Estimates for ideal, clean interfaces

palladium(001)/zirconia(210) (polar orthorhombic hafnia type); estimated r2SCAN+rVV10 (remark: this method failed a lab check: a work of adhesion's change between two substrates); ideal work of separation (W_sep) 1.41 J/m^2
silicon(100) [Fd-3m]/ScAlN2(010) [Pmc2_1] [wurtzite (10-10)]; estimated r2SCAN+rVV10; separation work 2.23 J/m^2